Estimates for ideal, clean interfaces

formula & theory & remark & work of separation [J m-2] \\
\hline
I4/mmm HfH2(101) on P63/mcm Ti5Si3(10-11) & ML-estimated r²SCAN+rVV10 & - & 2.91 \\
YRh$_2$(110) [Fd$\bar{3}$m] on a Sc$_2$Se$_3$(001) [Fddd] substrate & ML-estimated r²SCAN+rVV10 & this method failed a lab check: work of separation & 1.99 \\
GaAs(110) [F$\bar{4}$3m] on a Na$_2$S(111) [Fm$\bar{3}$m] substrate & ML-estimated r²SCAN+rVV10 & - & 0.32 \\
SiC$_2$N$_4$(110) [Pn$\bar{3}$m] on an AgScO$_2$(01$\bar{1}$2) [R$\bar{3}$m] substrate & ML-estimated r²SCAN+rVV10 & - & 0.55 \\
Th(110) [Fm$\bar{3}$m] on a BaPd(010) [Cmcm] substrate & ML-estimated r²SCAN+rVV10 & - & 1.34 \\
Ta$_2$N(0001) [P$\bar{3}$1m] on a Fe$_3$O$_4$(111) [Fd$\bar{3}$m] substrate & ML-estimated r²SCAN+rVV10 & - & 4.11 \\
ZrRh$_3$(110) [Pm$\bar{3}$m] on a SrY$_2$O$_4$(001) [Pnma] substrate & ML-estimated r²SCAN+rVV10 & this method failed a lab check: work of separation & 1.63 \\
P42/mnm Ti2N(210) on Pnma Ir3Si4(100) & ML-estimated r²SCAN+rVV10 & - & 3.96 \\